These notes report only estimates from a machine-learned model of what the named methods would give, not calculations or measurements. Some random noise has been added.

The surrogate DFT-HSE06 functional places the pair binding energy (isolated defects minus complex) for neutral defects for Ni on Si's site next to Ni on Si's site in diamond cubic Si (Fd-3m) at about 0.45 eV.
The surrogate DFT-HSE06 functional places the binding energy of the complex for neutral pair from neutral constituents (isolated defects minus complex) for a bromine atom occupying an arsenic lattice site adjacent to cobalt in an interstitial position in B3 AlAs at 0.3 eV.
Surrogate DFT-r2SCAN | Sb (0001) on MoO2 (010) (tugarinovite structure) with 12.1 atoms of Cl per square nanometre between them (remark: not checked against measurements) | relaxed adhesion energy (work per area to split the interface, minimized over which surface keeps the impurity) | about 0.83 J m⁻²
Note that the surrogate DFT-HSE06 pair binding energy (energy released on pairing) for neutral defects for interstitial Fe next to interstitial Ru in diamond cubic Si (Fd-3m) is 0.96 eV.
The predicted relaxed work of adhesion for SnO2 (100) (rutile structure) covered first with 2.2e14 atoms/cm² of C and then with Au (001) (remark: not checked against measurements), using surrogate DFT-r2SCAN, is 0.13 J m⁻².
Within surrogate DFT-r2SCAN, the segregation energy (final minus initial energy as the dopant leaves the semiconductor interior for the best interface site) for one Al atom in place of a host Si atom at the interface of Si (100) with an overlayer of Cr3Si (remark: an idealized interface) comes to about -1.53 eV.
According to surrogate DFT-HSE06, the binding energy Eb (neutral defects, > 0 is attractive) for Zn_i-Al_Ge in zinc-blende SiGe (an ordered alloy) equals 1.55 eV.
The surrogate DFT-HSE06 prediction for the total neutral-cluster binding energy of a complex of one vacancy and one Be and one Sn on adjoining lattice sites in diamond cubic elemental silicon (#227) is 2.8 eV.
When a complex of substitutional Be and a Li interstitial (Be_Ge–Li_i) in Ge is treated with surrogate DFT-HSE06, the association energy for neutral pair from neutral constituents (positive = bound) is about 1.5 eV.
For the pair binding energy (neutral defects, > 0 is attractive) for a Ga–Mg defect pair (Ga_Si–Mg_Si) in diamond cubic silicon, the surrogate DFT-HSE06 value is 0.4 eV.
The binding energy of the complex (neutral pair from neutral constituents, > 0 is attractive) obtained with surrogate DFT-HSE06 for the Pdᵢ-Ru_Sr complex in tetragonal SrTiO₃ is 2.0 eV.
Checked the surrogate DFT-HSE06 binding energy of the complex (energy released on pairing) for neutral defects for the Al-La pair (Al(Si)–La(Si)) in diamond cubic silicon (Fd3̄m, cubic) and got 1.2 eV.
For the N-on-Si substitution in the interfacial region of a-Sc0.8Y0.2O1.5/Si (100) (remark: an idealized interface; a learned potential made the glass), the surrogate DFT-r2SCAN segregation energy (best interface site versus semiconductor bulk, negative values favour pile-up) is -1.3 eV.
Density functional theory with surrogate DFT-HSE06 puts the stepwise interstitial binding energy for O at an interstitial site held at the dopant-decorated vacancy S2V in diamond-cubic Ge (Fd-3m, #227) (remark: all defects neutral) at about 2.1 eV.
The surrogate DFT-r2SCAN value of the separation energy per unit area (after relaxation, impurity kept on the side that minimizes the energy) for SrMoO4 (001) (scheelite structure) coated with Ni (111), with C at a dose of 6.0e14 cm^-2 at the boundary (remark: not checked against measurements) is about 0.7 J m⁻².
Property: binding energy (positive if they attract) (between neutral defects); system: Li on Si's site next to Sb on N's site in beta-Si3N4 (P63/m); surrogate DFT-HSE06 value: about 5.0 eV.
Within the surrogate DFT-r2SCAN approximation, the segregation energy (dopant energy at the best interface site minus that inside the semiconductor) for the a-Nb0.9Ti0.1O2.45/SiGe (100) heterointerface hosting a substitutional B atom (remark: an idealized interface; a learned potential made the glass) takes the value -0.35 eV.
